interface of KTa0.25Sb0.75O3 with YScO3 (substrate: SrTiO3(001)) by an ML model of a dielectric-dependent hybrid with spin–orbit coupling (remark: this method failed a lab check) → valence band offset E_v(KTa0.25Sb0.75O3) − E_v(YScO3) -0.76 eV
ScTi3O8 in P-1, #2, (100) facet by ML-r²SCAN+U+rVV10 → surface energy per unit area 0.93 J/m^2
CrGePO in P4/nmm, #129, (110) facet by ML-DFT-r2SCAN → WF 4.55 eV
amorphous Hf58K30Al12 oxide by ML-r²SCAN+rVV10 (remark: a learned potential made the glass) → volumetric mass density 6.82 g/cc
Nb2Si5GaC2 in P4/mbm, #127, diffusion of interstitial Si, path: the easiest by ML-r²SCAN on a learned potential's paths → diffusion barrier 0.56 eV
Ba5MgO6 in C2/m, La on Ba's site by ML-DD-RSH-CAM (remark: further charges may be stable) → E(0/+) - E_VBM 4.62 eV
FrAuNpTe3 in Cmcm, #63, (130) facet by ML-r²SCAN+rVV10 → surface energy per unit area 0.40 J/m^2
Fe2B3 in Cmcm, (131) surface by an ML model of the study of adsorption in HSE06 (starting from r²SCAN's structures) → DFT-HSE06 adsorption energy of atomic oxygen -0.70 eV
Rb3K2PuO6 in C2/m by ML-r²SCAN+U → predicted band gap 2.42 eV
Zr in P63/mmc, #194, Ag at infinite dilution by ML-DFT-r2SCAN → solution energy relative to the elemental solute 0.29 eV
glassy Nb2O5-SiO2-TiO2 (37 mol% Nb2O5 and 6.8 mol% TiO2, balance SiO2) by ML-r²SCAN with HSE06's shift (remark: a learned potential made the glass; this method failed a lab check) → predicted Tauc gap 4.44 eV
Hf5Si4 in P41212, #92, (100) facet by ML-DFT-r2SCAN → surface energy per unit area 2.11 J/m^2
Sr2AlGeAs in P21/m, #11 by ML-r²SCAN and r²SCAN+rVV10 → ε(0) 20.2
Bi on AlN(0001) by ML-DFT-r2SCAN → specific interfacial energy 2.00 J/m^2
SrMnAl9 in P63/mmc, #194, (11-22) facet by ML-DFT-r2SCAN → surface energy per unit area 1.01 J/m^2
Amm2 BaTiO3(100) on R-3m UO2F2(0001) by ML-r²SCAN+rVV10 with HSE06 band edges → valence band offset E_v(BaTiO3) − E_v(UO2F2) 2.13 eV
Sc4NiC2 in Cmcm, #63, (100) facet by ML-DFT-r2SCAN → OOH adsorption energy (r2SCAN) 1.10 eV
La3SiCl3 in I4132, #214 by ML-r²SCAN+rVV10 → predicted band gap 0.00 eV
CaC18 in P-62m, #189, (20-21) facet by ML-r²SCAN+rVV10 → WF 4.00 eV
interface of SrSn0.75Ti0.25O3 with Sr0.5Pb0.5Zr0.25Sn0.75O3 (substrate: SrTiO3(001)) by an ML model of a dielectric-dependent hybrid with spin–orbit coupling (remark: this method failed a lab check) → valence band offset E_v(SrSn0.75Ti0.25O3) − E_v(Sr0.5Pb0.5Zr0.25Sn0.75O3) -1.05 eV
MgInCo2 in P4/mmm, #123 by ML-DFT-r2SCAN → predicted band gap 0.00 eV
BaB2Mo3W3Se16 in P1, #1, Se-on-Mo antisite defect (Se_Mo) by ML-DFT-HSE06 (remark: further charges may be stable) → E(-/0) - E_VBM 0.90 eV
Ca4ThN4 in C2/m by ML-DFT-r2SCAN → elastic shear modulus 39.7 GPa
glassy SiO2-Al2O3-Y2O3 (13.2 mol% Al2O3 and 12.6 mol% Y2O3, balance SiO2) by an ML model of a learned potential → volumetric mass density 2.92 g/cc
Ca3MnO in R-3c by ML-DFT-r2SCAN → bulk resistivity at room temperature 42.5 μΩ-cm
Al3CrSeO8 in P4/ncc by ML-HSE06, on the structure from r²SCAN → ion-clamped dielectric constant from the HSE06 hybrid functional 3.37
Na6Sc3In3SiO14 in P2/m, #10 by ML-r²SCAN+U and HSE06 → ε(0) 12.9
crystalline NbBeN2/a-Al2O3 gate stack by ML-DFT-r2SCAN (remark: a learned potential made the glass; this method failed a lab check) → WF_eff 3.50 eV
Fr3PtO4 in P1, #1, (010) facet by ML-DFT-r2SCAN → ionization potential (IP) 2.89 eV
CeAgBi2 in P4/nmm, #129, (100) facet by ML-DFT-r2SCAN → r²SCAN adsorption energy of H -0.26 eV
Ta2CoP in P21/m, #11, P–Co antisite pair, charge: 0 by ML-DFT-r2SCAN → close anti-site pair energy 2.19 eV
CaZn3O4 in Pmn21, #31 by ML-DFT-r2SCAN → ε(0) 9.0